## Ga₂Se₅ in No. 15
ML-HSE results
predicted Eg: 2.0 eV

## LiNb2O5 in C2/m
ML-HSE results
predicted Eg: 0.6 eV

## MgCs₂GeO₄ in No. 121
ML-HSE06+D3 results
predicted Eg: 5.4 eV

## Mg₂C in No. 225
ML-DD-r2SCANH results
predicted Eg: 1.6 eV

## KBiS2 in C2/c
ML-DD-RSH-CAM with spin-orbit coupling results
predicted Eg: 2.1 eV

## AlBiAg₂Se₄ in No. 12
ML-HSE results
predicted Eg: 0.8 eV

## Al₄TeH₄S₃ in No. 19
ML-DD-r2SCANH with spin-orbit coupling results
predicted Eg: 4.6 eV

## Ti₂K₂O₅ in No. 46
ML-HSE results
predicted Eg: 4.2 eV

## Co₂AcSrN₆ in No. 164
ML-HSE results
predicted Eg: 0.0 eV

## K2PuSe3 in C2/m
ML-HSE results
predicted Eg: 1.2 eV

## Zn₄Yb₈Ba₅O₂₁ in No. 87
ML-evGW0 results
predicted Eg: 4.2 eV

## ordered PbZr₀.₅Ti₀.₅O₃ in No. 6
ML-HSE results
predicted Eg: 3.7 eV

## MoPuLiK₂Br₉ in No. 61
ML-HSE results
predicted Eg: 1.9 eV

## Cs₂N₂ in No. 62
ML-HSE results
predicted Eg: 0.5 eV

## Ti₄Ag₃Na₅O₁₂ in No. 12
ML-HSE results
predicted Eg: 3.2 eV

## RbScV2O7 in C2
ML-HSE results
predicted Eg: 4.6 eV

## BaS₂O₉Te in No. 9
ML-HSE results
predicted Eg: 5.6 eV

## ordered Ca₀.₅Sr₁.₅FeSbO₆ in No. 201
ML-HSE results
predicted Eg: 3.7 eV

## CoMoSe4 in P-3m1
ML-HSE results
predicted Eg: 0.0 eV

## Li₄SbNb₃O₁₂ in No. 146
ML-GW (G0W0 from r2SCAN) results
predicted Eg: 5.4 eV

## Bi₅AgSr₈ in No. 82
ML-HSE results
predicted Eg: 0.9 eV

## Al₄HgAs₄Se in No. 82
ML-DD-r2SCANH with spin-orbit coupling results
predicted Eg: 2.2 eV

## LaTlO₂ in No. 15
ML-HSE results
predicted Eg: 2.4 eV

## SnMgCu₂Se₃S in No. 14
ML-HSE06 with spin-orbit coupling results
predicted Eg: 1.1 eV